These calculated values have been blurred a little, so none is exact

formula & space group & system & functional & remark & result \\
\hline
cubic diamond (C) & - & V_C vacancy beside Be at a C site & approximate HSE06 & Be_C–v_C(-3) may not be converged & energy released by the reaction Be_C(-2) + v_C(-1) → Be_C–v_C(-3) 1.2 eV \\
CuAu-I ordered InGaAs2 & P-4m2 & complex of Sn in place of one In atom and a V_Ga vacancy, an ordered alloy & approximate HSE06 & Sn_In–v_Ga can rearrange into a lower defect & location of ε(-1/-2) above the valence band edge 0.19 eV \\
4H-silicon carbide & - & phosphorus substitutional on carbon adjacent to a vanadium substitutional on silicon & approximate HSE & - & pair binding energy (P_C^{•} + vanadium_Si′ → (P_C–vanadium_Si)^{×}, > 0 is attractive) 1.19 eV \\
α-GaN & - & complex of a C_N substitution and interstitial Li & approximate HSE06 & - & complex binding energy with E_F at the conduction band's bottom 0.42 eV \\
β-Ga2O3 & C2/m & Mg atom occupying a Ga site paired with a Ga vacancy & approximate HSE06 & Mg_Ga–v_Ga(+2) can rearrange into a lower defect; the host may rearrange around Mg_Ga–v_Ga(+2); Mg_Ga–v_Ga(+1) can rearrange into a lower defect; the host may rearrange around Mg_Ga–v_Ga(+1); Mg_Ga–v_Ga can rearrange into a lower defect & thermodynamic +2/+1 level above the valence band 0.88 eV \\
wurtzite AlN & P63mc & zirconium in place of one aluminum atom beside a beryllium atom occupying an aluminum site & approximate HSE06 & - & binding energy for E_F pinned at mid-gap 0.94 eV \\
zinc-blende GaP & - & complex of Te on the P site and a H interstitial & approximate HSE06 & - & binding energy in the neutral charge state 1.87 eV \\
HfZrO4 & Pc & F_O-Y_Zr pair, an ordered alloy & approximate HSE06 & - & binding energy in the neutral charge state 5.29 eV \\
monoclinic HfO2 & - & Sn_Hf-Ta_Hf pair & approximate HSE06 & some electrons of Sn_Hf–Ta_Hf(-2) may be the host's own & binding energy of the pair in charge state -2 0.2 eV \\
bixbyite In2O3 & - & 1NN complex of substitutional Mo on the In site with Al at a site normally held by In & approximate HSE06 & - & binding energy at E_F = the host's own trapped hole's level -0.41 eV \\
alpha-quartz GeO2 & P3121 & substitutional F on the O site paired with an empty Ge lattice site at nearest-neighbour distance & approximate HSE06 & F_O–v_Ge(-3) may not be converged; F_O–v_Ge can rearrange into a lower defect & transition level above valence band (-1/-3) 3.63 eV \\
zinc-blende GaAs & - & Ga-on-As substitution and one Ga atom in place of a host As atom on neighbouring sites & approximate HSE06 & - & binding energy (Fermi level at the valence band's top) 0.61 eV \\
alpha-quartz SiO2 & P3221 & B-on-Si substitution next to a single Cu interstitial & approximate HSE06 & - & energy of the +1/0 transition above the valence band top 2.89 eV \\
α-Al2O3 & R-3c & Zr on the Al sublattice immediately neighbouring C at a site normally held by O & approximate HSE06 & C_O–Zr_Al(+7) has rearranged away from the named sites; C_O–Zr_Al(+7) may not be converged; C_O–Zr_Al(+5) may not be converged; the host may rearrange around C_O–Zr_Al(+5); the host may rearrange around C_O–Zr_Al(+7) & +7/+5 level relative to the VBM 0.07 eV \\
silicon & - & complex of a C_Si substitution and a fluorine interstitial & approximate HSE06 & - & energy released by the reaction C_Si(0) + F_i(-1) → C_Si–F_i(-1) 0.56 eV \\
β-Si3N4 & - & Li_int in the +1 charge state & approximate r2SCAN & - & activation energy for migration (along [0 0 1]) 0.05 eV \\
HfSiO4 & I41/amd & F on O's site next to La on Hf's site & approximate HSE06 & - & thermodynamic charge transition level (+1/0) from the valence band 0.06 eV \\
hexagonal BN & - & 1NN complex of one H atom in an interstitial position with B substituting for N & approximate HSE06 & - & pair binding energy for a Fermi level at the conduction band's bottom -0.23 eV \\
monoclinic ZrO2 & P21/c & F_O-H_i pair & approximate HSE06 & - & binding energy (positive if they attract) (F_O(+1) + H_i(+1) → F_O–H_i(+2)) -0.23 eV \\
Ta & Im-3m & Co migration by the vacancy mechanism, bcc, on Ta's site, paired with a vacancy of Ta & approximate r2SCAN & - & migration barrier (in all three dimensions) 1.93 eV \\
anatase TiO2 & - & extra H atom between lattice sites adjacent to N at a site normally held by O & approximate HSE06 & N_O–H_i(+6) may not be converged & +6/0 level relative to the VBM 1.4 eV \\
zinc-blende BAs & - & B-site Ti with an adjacent B vacancy carrying total charge -2 & approximate r2SCAN & In r2SCAN, at the lowest form, the triplet lies only +0.22 eV from the closed shell before it relaxes, and it has a path only in the smaller cell & migration barrier (in all three dimensions) 4.38 eV \\
InGaZnO4 & P2/m & Li in place of one Zn atom paired with Si at a Ga site, an ordered alloy & approximate HSE06 & - & energy released by the reaction Li_Zn(0) + Si_Ga(+1) → Li_Zn–Si_Ga(+1) 0.14 eV \\
rutile SnO2 & - & interstitial Zr atom with charge +4 & approximate r2SCAN & - & diffusion barrier (along [0 0 1]) 1.55 eV \\
hexagonal La2O3 & - & complex of a F atom occupying an O site and Sr replacing a La atom & approximate HSE06 & a level of F_O(0) may be missing & neutral-state association energy 3.82 eV \\
periclase (MgO) & - & Al_Mg-B_Mg pair & approximate HSE06 & Al_Mg–B_Mg can rearrange into a lower defect & ε(+2/+1) referenced to the valence band edge 5.61 eV \\
wurtzite ZnO & - & Li atom occupying a Zn site beside Li at a Zn site & approximate HSE06 & a level of Li_Zn(0) may be missing; Li_Zn probably holds its hole too weakly here & charge-conserving binding energy for Li_Zn(0) + Li_Zn(0) → Li_Zn–Li_Zn(0) -0.31 eV \\
bulk 2H-MoS2 & - & first-neighbour pair formed by Re occupying one Mo site and the Mo vacancy & approximate HSE06 & the donor level of Re_Mo is probably too deep & defect-pair binding energy for Re_Mo(+1) + v_Mo(-1) → Re_Mo–v_Mo(0) 0.07 eV \\
InP & - & Fe_In bound to a nearest-neighbour In vacancy in the -3 charge state, zinc-blende, unpaired electrons: 5 & approximate r2SCAN & - & diffusion barrier (in all three dimensions) 1.02 eV \\
Ge-I & - & Al_Ge-Al_Ge complex & approximate HSE06 & - & transition level above valence band (-1/-2) -0.06 eV \\
fluorite CaF2 & - & La at a Ca site paired with substitutional Y on the Ca sublattice & approximate HSE06 & the host may rearrange around La_Ca–Y_Ca(0); the host may rearrange around La_Ca–Y_Ca(-1) & thermodynamic 0/-1 level above the valence band 8.55 eV \\
fcc Ni & - & Re_Ni bound to a nearest-neighbour Ni vacancy & approximate r2SCAN & - & diffusion barrier (in all three dimensions) 1.44 eV \\